1. CsLa2AgSe4 [R3m], at 300 K: ML-r2SCAN+rVV10 k_L (no isotope scattering) 1.1 W/m-K